Surrogate-model predictions

When Pm-3m YZn(111) on Im-3m Li(100) is calculated with ML-predicted r2SCAN+rVV10, the work of separation is 1.59 J/m². We ran ML-predicted r2SCAN+rVV10 on trigonal Sc2C(0001)/orthorhombic RuP2(010) (remark: this method failed a lab check: work of separation) and found that its work of separation is 3.45 J/m². We ran ML-predicted r2SCAN+rVV10 on hexagonal HfB2(11-20)/hexagonal WC(10-10) and found that its work of separation is 4.48 J/m². We ran ML-predicted r2SCAN+rVV10 on Bi(0001) on Mg-ended MgB2(0001) (aluminium diboride structure) (remark: this method has passed no lab check, and failed one on pairs that react) and found that its work of separation is 0.98 J/m². When Au(001) on HfO2(001) (baddeleyite structure) is calculated with ML-predicted r2SCAN+rVV10 (remark: this method failed a lab check: a work of adhesion's change between two substrates), the work of separation is 0.82 J/m². When Sn-terminated orthorhombic perovskite-type SrSnO3(010) with a Na(110) overlayer is calculated with ML-predicted r2SCAN+rVV10 (remark: this method failed a lab check: a work of adhesion's change between two substrates), the work of separation is 1.83 J/m². We ran ML-predicted r2SCAN+rVV10 on orthorhombic OsAs2(101)/cubic GeTe(110) and found that its work of separation is 1.3 J/m². We ran ML-predicted r2SCAN+rVV10 on BaO-terminated cubic perovskite-type BaTiO3(001) with a Co(0001) overlayer (remark: this method failed a lab check: a work of adhesion's change between two substrates) and found that its work of separation is 0.84 J/m². When P63/mmc La(0001) on P63/mmc Ta2GaC(0001) is calculated with ML-predicted r2SCAN+rVV10, the work of separation is 3.24 J/m². When fcc Pt(110)/cubic LiI(110) is calculated with ML-predicted r2SCAN+rVV10 (remark: this method failed a lab check: work of separation), the work of separation is 1.17 J/m². When orthorhombic BaMgF4(010)/rhombohedral NaHoS2(10-14) is calculated with ML-predicted r2SCAN+rVV10, the work of separation is 0.7 J/m². We ran ML-predicted r2SCAN+rVV10 on fcc Rh(111)/cubic Rb2O(110) (remark: this method failed a lab check: work of separation) and found that its work of separation is 1.11 J/m². We ran ML-predicted r2SCAN+rVV10 on cubic AuZn(100)/cubic BaMoO3(100) and found that its work of separation is 1.57 J/m². We ran ML-predicted r2SCAN+rVV10 on trigonal Ac2O3(0001)/rock-salt MgO(100) and found that its work of separation is 0.52 J/m². We ran ML-predicted r2SCAN+rVV10 on P6/mmm YSi2(11-20) on P-1 CaGe2O5(010) (remark: this method failed a lab check: work of separation) and found that its work of separation is 0.75 J/m².